formula; space group; system; functional; remark; result
NaZrO4; P-1; (11-1) surface; ML-RPBE; -; DFT (RPBE) adsorption energy for O* 2.38 eV
CsCa2InSi2; Pnma; -; ML-DFT (r2SCAN); -; effective hole mass 1.24 m_0
Cl₄Cs₂Ge; I4/mmm; -; ML-r2SCAN+rVV10; without LO-TO splitting; ω_max(Γ) 196 1/cm
Fe₁₇Tc₁₂; I-43m; -; ML-DFT (r2SCAN); -; rigidity modulus 71 GPa
F₆LiNiSc; P4₂nm; -; ML-hybrid DFT (HSE06); -; high-frequency dielectric constant 2.24
TeZn; P6₃mc; (11-20)-oriented surface, from the bulk band edges; ML-hybrid DFT (HSE06); -; ionization potential 5.58 eV
Sm3InSi; Cmmm; neutral In vacancy, In-rich; ML-DFT (r2SCAN); -; formation enthalpy 2.27 eV
Al4AsP3; Amm2; -; ML-r2SCAN+rVV10; -; predicted E_gap 1.66 eV
CaLi₂Mo₆Se₈; P-1; -; ML-r2SCAN+rVV10; -; formation energy -0.94 eV per atom
PrPt₄Y; Cmmm; -; ML-DFT (r2SCAN); -; formation energy -1.16 eV per atom
As₂O₉Zr₂; C2/m; (10-1)-oriented surface; an ML model of the study of adsorption in HSE06+D4 (starting from r2SCAN+rVV10's structures); -; H* adsorption energy ΔE_ads (hybrid DFT, HSE06+D4) 0.86 eV
HInO₂; Pbcn; -; ML-DFT (r2SCAN); -; rigidity modulus 62 GPa
ordered BaIrGe₀.₅Si₀.₅; P4mm; (001)-oriented surface; ML-r2SCAN+rVV10; -; surface energy γ 0.30 J m⁻²
Co₂Si (001) (Pnma)/BAs (100) (F-43m) stack, fit 2; -; -; ML-r2SCAN+rVV10 with HSE06 band edges; this method failed a lab check; electron barrier height 1.46 eV
ZrSe₂ monolayer/ZrSiTe; -; -; ML-r2SCAN+rVV10; -; unrelaxed work of adhesion 0.27 J m⁻²
Cs₂LiSb; P6₃/mmc; (0001)-oriented surface; ML-r2SCAN+rVV10; -; ionization potential 1.66 eV